However they are worded, all statements below give machine-learned estimates of the named method's results, not calculations or measurements. Some random noise has been added.

Density functional theory with surrogate HSE puts the binding energy of the added interstitial for the complex formed when iron at an interstitial site joins a monovacancy with one Sn substituted in its first shell in silicon (remark: all defects neutral) at 2.89 eV.
For reference, the surrogate HSE complex binding energy (neutral pair from neutral constituents, energy released on pairing) for the ($\mathrm{Ti_{i}}$ + $\mathrm{Zn_{i}}$) complex in Si is 1.1 eV.
According to surrogate HSE, the total binding energy (fully separated minus clustered, neutral charge states throughout) for a monovacancy with one N and one Bi substituted in its first shell in Ge equals 3.52 eV.
Property: binding energy (positive if they attract) (between neutral defects); system: a complex of Mg at the Si position and Ni at an interstitial site in zinc blende SiGe (an ordered alloy); surrogate HSE value: 1.43 eV.
For a system consisting of a vacancy whose nearest neighbours include two Zn and two Se in diamond cubic elemental silicon, the surrogate HSE total neutral-cluster binding energy is about 8.8 eV.
